Machine-learning estimates for known or invented materials (not calculations):

With ML-r²SCAN, we obtain for SnBaRb<sub>2</sub>Te<sub>4</sub>(100) [I-42m] an ionization potential of 5.49 eV.
With ML-r²SCAN, we obtain for Ti<sub>3</sub>Zr<sub>7</sub>Br<sub>7</sub>N<sub>11</sub>(010) [P2<sub>1</sub>] an ionization potential of 6.21 eV.
With ML-r²SCAN, we obtain for the (11-1) surface of Sr2Sn3Te8 [C2/m] an ionization potential of 5.28 eV.
With ML-r²SCAN, we obtain for the (110) surface of Mg3Mo2O9 [P-1] an ionization potential of 7.37 eV.
Calculations on the (110) surface of Mn4PoSe3 [I-42d] with ML-r²SCAN yield an ionization potential of 5.47 eV.
With ML-r²SCAN, we obtain for the (012) surface of K2Rb2HoAsF12 [P21/c] (remark: 4f levels left out) an ionization potential of 7.54 eV.
With ML-r²SCAN, we obtain for AlY<sub>3</sub>O<sub>6</sub>(110) [Cmc2<sub>1</sub>] an ionization potential of 5.43 eV.
Calculations on the (110) surface of CaGeSe2 [Pmn21] with ML-r2SCAN+rVV10 yield an ionization potential of 4.71 eV.
Calculations on SnBa<sub>2</sub>As<sub>2</sub>(10-2) [P2<sub>1</sub>/c] with ML-r²SCAN yield an ionization potential of 3.02 eV.
Calculations on the (10-1) surface of C8H7BaNO5 [P-1] with ML-r2SCAN+rVV10 yield an ionization potential of 5.68 eV.
With ML-r²SCAN, we obtain for Al<sub>2</sub>BiCON(10-10) [P6<sub>3</sub>mc] an ionization potential of 4.44 eV.
With ML-r2SCAN+rVV10, we obtain for MnRbICl<sub>2</sub>(101) [P2<sub>1</sub>/m] an ionization potential of 5.96 eV.
With ML-r²SCAN, we obtain for TaNbGa<sub>4</sub>Li<sub>2</sub>N<sub>8</sub>(10-1) [P2<sub>1</sub>] an ionization potential of 5.16 eV.
With ML-r²SCAN, we obtain for GaScCaO<sub>4</sub>(001) [P2/m] an ionization potential of 5.85 eV.
With ML-r²SCAN, we obtain for Zr<sub>3</sub>O<sub>3</sub>N<sub>2</sub>(110) [Cmcm] an ionization potential of 5.54 eV.
With ML-r2SCAN+rVV10, we obtain for InBiCl<sub>6</sub>(41-50) [R-3] an ionization potential of 7.78 eV.